Task: estimate the ML-DFT (r2SCAN) result for ScCo4Al8 (space group C2/m).
Answer: plasma frequency 3.03 eV

Task: estimate the ML-DFT (r2SCAN) result for YAl3Ag16Hg2S16 (space group I-4).
Answer: electronic permittivity by r2SCAN 7.20

Q: What does ML-HSE06 + SOC give for the Zn0.625Mg0.375S0.875Te0.125/Mg0.875Cd0.125S interface, pseudomorphic on AlAs(001) (remark: this method failed a lab check)?
A: The hole barrier from the first layer into the second is 1.17 eV.

Q: What does ML-DD-RSH-CAM give for a Cd-on-Si antisite (Cd_Si) in Cu2CdSiS4 (space group I-42m) (remark: further charges may be stable)?
A: The transition level above valence band (0/-1) is 0.93 eV.

Task: estimate the ML-hybrid DFT (HSE06) result for Ca2SrNbO6 (space group R3m).
Answer: estimated band gap 0.00 eV

Task: estimate the ML-r2SCAN+rVV10 result for HgV2Se4 (space group C2/m).
Answer: formation energy -0.70 eV/atom

Q: What does ML-DFT (r2SCAN) give for CaAs3 (001) (space group C2/m)?
A: The adsorption energy of C by r2SCAN is 4.18 eV.

Task: estimate the ML-r2SCAN+rVV10 with HSE06 band edges result for the 1L antimonene/Ir(100) interface (remark: this method failed a lab check).
Answer: electron barrier 1.00 eV

Q: What does ML-r2SCAN+rVV10 give for Te47Sb41P12 glass (remark: a learned potential made the glass)?
A: The density is 5.67 g/cm³.

Task: estimate the ML-RPBE result for the (100) surface of ZrTi5N4 (space group C2/m).
Answer: adsorption energy of H by RPBE -0.75 eV

Q: What does ML-r2SCAN+rVV10 with HSE06 band edges give for the ilmenite-type CaSnO3(01-12)/cubic LiBr(100) heterointerface?
A: The valence offset (film less substrate) is -0.96 eV.

Q: What does ML-DFT (r2SCAN) give for Ca3AlAs3 (space group Pnma)?
A: The shear modulus is 32.4 GPa.